ML estimates (not simulated directly).

We ran ML-DFT-r2SCAN on Au₆La₂Ca [P6/mmm, no. 191] and found that its electrical resistivity at 300 K is 34.6 micro-ohm cm. When H at an interstitial site in W₂TlBiO₈ [P-1, no. 2] is calculated with ML-DFT-HSE06 (remark: further charges may be stable), the (0/+1) level relative to the valence band maximum is 2.74 eV. When Al₁₅Zn₁₆ScO₁₆N₁₆ [Cm, no. 8] is calculated with ML-DFT-r2SCAN, the r2SCAN high-frequency relative permittivity is 4.18. We ran ML-r2SCAN+D3 on ZrO [P4/nmm, no. 129] and found that its predicted VBM–CBM gap is 0.00 eV. When melt-quenched amorphous Al₁₃.₉Sc₇.₅Ta₇.₅Hf₆.₈O₆₄.₃ is calculated with ML-DFT-r2SCAN (remark: a learned potential made the glass), the ε(0) is 15.3. When W₇BiSc₁₄TmO₄₅ [P4₂/mnm, no. 136] is calculated with ML-r2SCAN+U, with HSE06's ε∞, the static dielectric constant is 42.8. We ran ML-DFT-r2SCAN on Zn₄Zr₅Hf [P4/mmm, no. 123] and found that its Drude plasma frequency is 2.48 eV. We ran ML-DFT-r2SCAN on GaAl₄Se₄ [I4/mmm, no. 139] and found that its formation energy per atom is -0.61 eV per atom. We ran ML-HSEsol on CuScSeS [P3m1] and found that its optical permittivity ε_opt is 8.4. We ran ML-DFT-r2SCAN on RaSr2(O2)3 [P-1] and found that its elastic shear modulus is 37.7 GPa. We ran ML-r2SCAN with HSE06 band edges on a vacant F site in InMg₂BaO₄F [I4/mcm, no. 140] (remark: further charges may be stable) and found that its (0/+1) level relative to the valence band maximum is 3.49 eV. We ran ML-r2SCAN+rVV10 with HSE06 band edges on single-layer MoSe₂ in contact with Ir(111) (remark: this method failed a lab check) and found that its Ec − EF at the interface is 0.90 eV. We ran ML-DFT-r2SCAN on CuBaP₂O₇ [P2₁/c, no. 14] and found that its predicted VBM–CBM gap is 1.74 eV. We ran ML-DFT-r2SCAN on CdNaP [Pnma, no. 62] and found that its static dielectric constant is 20.0. When Zn₂Sc₃La [P4/mmm, no. 123] is calculated with ML-DFT-r2SCAN, the predicted VBM–CBM gap is 0.00 eV. We ran ML-DFT-r2SCAN on melt-quenched amorphous IGZO (Zn:Ga:In = 87:9:4) (remark: a learned potential made the glass) and found that its ε(0) is 12.2. We ran ML-DFT-HSE06 on Ga₄AlSb₂P₃ [P-1, no. 2] and found that its formation energy per atom is -0.38 eV per atom. We ran ML-DFT-r2SCAN on Y9Lu2CN3O26 [P1] and found that its predicted VBM–CBM gap is 2.71 eV. When W₃GaInO₁₂ [P-1, no. 2] is calculated with ML-DFT-r2SCAN, the mh* is 9.1 m_0. We ran ML-DFT-r2SCAN on Ga2GeS [I-42d] and found that its elastic shear modulus is 38.2 GPa. We ran ML-HSE06 with spin–orbit coupling on an In₀.₃₁₂₅Al₀.₃₁₂₅Ga₀.₃₇₅As₀.₇₅Sb₀.₂₅/Al₀.₄₃₇₅Ga₀.₅₆₂₅Sb heterostructure on a (001) GaSb substrate (remark: this method failed a lab check) and found that its valence-band edge of In₀.₃₁₂₅Al₀.₃₁₂₅Ga₀.₃₇₅As₀.₇₅Sb₀.₂₅ above that of Al₀.₄₃₇₅Ga₀.₅₆₂₅Sb is -0.19 eV. We ran ML-DFT-r2SCAN on the crystalline Hf₃Zr/a-HfSiO₄ interface (remark: a learned potential made the glass) and found that its ideal work of separation with unrelaxed surfaces is 3.17 J/m2. We ran ML-r2SCAN+U on the (110) face of Pb₂NaIO₆ [Fm-3m, no. 225] and found that its valence band maximum below the vacuum level is 6.26 eV. When the (0001) surface of InBiTe2 [R3m] is calculated with ML-r2SCAN+rVV10, the specific surface energy is 0.24 J/m2.